Estimates, from a fitted model

Columns: ML-estimated Vickers hardness [HV]; ML-estimated formation energy [eV/atom]; ML-estimated thermal conductivity [W/(m K)]
NdMn1.6Cr0.4Si2 = 688, -0.59, 6.0
W2Pt = 925, -0.13, 21.1
CsVS4.9O0.1 = 149, -0.9, 0.89
Nb0.4Zr0.6C = 2833, -1.0, 28.6
Hf2N (Pnma) = 1205, -1.4, 23.8
YCo2Sn = 648, -0.45, 16.1
Ti3AlN2 = 330, -1.4, 11.6
P5Se8 = 70, -0.14, 2.15
Gd2S2O7 = 452, -2.6, 3.28
Sr0.595Eu0.255Ir4As12 = 818, -0.51, 3.95
Sc5Ge3 = 736, -1.0, 3.56
Mg2DySb2 = 332, -0.78, 3.13
NiSmGe2 = 407, -0.76, 18.1
C2CrMo2Ti = 1053, -0.39, 21.7
DyCuSi2 = 589, -0.61, 23.7
Zr0.9Y0.1O1.926 = 1401, -3.8, 2.93